Estimates, from a fitted model

For each compound: ML-estimated band gap [electronvolts]; ML-estimated volume per atom [Å³]
BaCaBeAs2 [Cmc21] 1.18 25
Mo$_{3}$Tl$_{2}$O$_{12}$ 3.04 15.0
Fe$_{2}$Ca$_{12}$Rb$_{2}$As$_{6}$S$_{7}$ 1.13 25
RbScSe$_{1.8}$S$_{0.2}$O$_{6}$ 5.17 16.3
Si0.45Ge0.55 1.00 21
AlSb$_{0.2}$As$_{0.8}$ 1.77 24
GaSmAs$_{2}$O$_{8}$ 4.62 12.8
AsMnRbSe3 1.62 30
SmRbTe$_{2}$ 2.21 38
KO$_{4}$PrTi 3.90 14.0
TiLi$_{2}$Cs$_{2}$S$_{4}$ 3.09 27
Li3HoBr6 5.48 26
SnIn$_{3}$Ba$_{9}$S$_{12}$I$_{5}$ 2.70 31
O$_{2}$Se$_{3}$Tl$_{0.97}$Na$_{0.03}$ 2.37 22
Cs$_{3}$AsTa$_{2}$Se$_{11}$ 1.48 31
PHN$_{2}$ [R-3m] 5.79 10.0